ML-DFT-r2SCAN predicts that Ni1 P1 Rb1 Y1 Zn1 (P6_3mc, No. 186) has an elastic shear modulus of 20.0 GPa.
ML-DFT-r2SCAN gives Er1 Ir1 Os1 (Imma, No. 74) a K0 of 226 GPa.
ML-DFT-r2SCAN gives a neutral N vacancy in CN (R-3m) (N-rich) a defect formation energy of 3.54 eV.
ML-DFT-HSE06 predicts that As1 Ba4 Cd6 O4 P3 (I4/mmm, No. 139) has a formation energy from the elements of -1.33 eV/atom.
ML-r²SCAN with HSE06's shift gives 94.2HfO2·3.2Ga2O3·2.6Al2O3 glass (remark: a learned potential made the glass; this method failed a lab check) a predicted Tauc gap of 5.45 eV.
ML-r²SCAN and r²SCAN+rVV10 predicts that Ag1 Ga1 Ge1 Se4 (I-4, No. 82) has an εs of 10.2.
ML-r²SCAN+rVV10 predicts that 45.1Y2O3·31.9Al2O3·23SiO2 glass (remark: a learned potential made the glass) has a modulus of elasticity in tension of 114 GPa.
ML-DFT-r2SCAN predicts that Ag1 Bi1 O6 Re1 Tc1 (R3, No. 146) has a K0 of 155 GPa.
ML-r²SCAN+rVV10 gives amorphous Ta59B41 oxide (remark: a learned potential made the glass) a modulus of elasticity in tension of 73 GPa.
ML-DFT-r2SCAN predicts that amorphous SiO2/HfO2 with a mixed-oxide dipole layer (75% W, 25% Ge) (remark: a learned potential made the glass; this method failed a lab check; the HfO2 is largely crystalline) has a ΔVth of -0.193 V.
ML-r²SCAN+rVV10 with HSE06 band edges predicts that the palladium ditelluride–monolayer WSi2N4 interface (remark: this method failed a lab check) has an n-type SBH of 1.73 eV.
ML-r²SCAN+rVV10 predicts that 56HfO2·44SrO glass (remark: a learned potential made the glass) has a modulus of elasticity in tension of 90 GPa.
ML-PBE0 predicts that Ba1 Br1 F5 (P-1, No. 2) has an εs of 8.1.
ML-DFT-r2SCAN predicts that Ba1 F1 P1 (Cmcm, No. 63) (remark: without LO-TO splitting) has a maximum zone-center phonon frequency (no LO-TO splitting) of 369 cm⁻¹.
ML-r²SCAN+rVV10 predicts that Fe1 I2 O9 Se1 Si1 (P2_12_12_1, No. 19) has an elastic shear modulus of 24.2 GPa.
ML-DFT-r2SCAN gives Cs9 Np6 O33 Pa3 Sn4 (P-1, No. 2) an effective mass of a hole (m*h) of 19.7 m_0.
ML-DFT-r2SCAN predicts that Tb2CoGe2 (C2/m) has a plasma frequency ωp of 1.75 eV.
ML-HSE06 + SOC gives the Al0.8125Ga0.1875P/aluminum phosphide interface, pseudomorphic on InP(110) (remark: this method failed a lab check) a valence band offset of Al0.8125Ga0.1875P with respect to AlP of 0.11 eV.
ML-DFT-r2SCAN gives Au1 In2 S1 (R-3m, No. 166) a predicted band gap of 0.00 eV.
ML-DFT-r2SCAN gives the (0001) surface plane of Ni2 Sb1 Sc1 Sn1 Zr1 (R3m, No. 160) an ionization energy of 3.72 eV.
ML-HSE06 + SOC gives the Hg0.4375Mg0.5625S0.375Se0.625/Hg0.375Cd0.625S0.875Te0.125 interface, pseudomorphic on InP(001) (remark: this method failed a lab check) a conduction band offset of Hg0.375Cd0.625S0.875Te0.125 with respect to Hg0.4375Mg0.5625S0.375Se0.625 of -0.43 eV.
ML-DFT-r2SCAN predicts that the Ag(I) alloy at 800 K has a ΔG_seg at grain boundaries of -0.60 eV.
ML-DFT-r2SCAN gives the (1 1 0) surface plane of C1 Fe2 Ga1 La1 (Cmcm, No. 63) an E_vac − EF of 2.51 eV.
ML-DFT-r2SCAN predicts that Hf3 Sn4 Zr2 (C2/m, No. 12) has a plasma frequency ωp of 2.74 eV.
ML-HSE06 + SOC predicts that the Al0.25Ga0.75As/Al0.4375Ga0.5625N interface, pseudomorphic on GaN(0001) (remark: this method failed a lab check) has a conduction band offset of Al0.4375Ga0.5625N with respect to Al0.25Ga0.75As of 0.33 eV.
ML-r²SCAN+rVV10 predicts that the (0 0 1) surface plane of Ba2 P1 Sb2 (C2/m, No. 12) has an E_vac − EF of 2.91 eV.
ML-r²SCAN+U predicts that the neutral V_{Cr} defect in Cr1 Mn5 O12 (C2/m, No. 12) (Cr-rich regime) has a defect formation energy of 8.81 eV.
ML-DFT-r2SCAN gives Sc3In on zinc oxide (0001) an interface energy E_int of -6.94 J m⁻².
ML-DFT-r2SCAN gives B2 Ge2 Hf1 O11 Zn4 (Pm, No. 6) an εs of 9.8.
ML-r²SCAN+rVV10 with HSE06 band edges gives the Zr-ended strontium zirconate (010)–bismuth(0001) interface an n-type SBH of 2.63 eV.
ML-r²SCAN+rVV10 predicts that amorphous In62Sn20As9Zn9 oxide (remark: a learned potential made the glass) has a density ρ of 6.54 g/cc.
ML-DFT-r2SCAN predicts that a dilute Co solute in Rh (P63/mmc) has a heat of solution with respect to the pure elemental solute of 0.04 eV.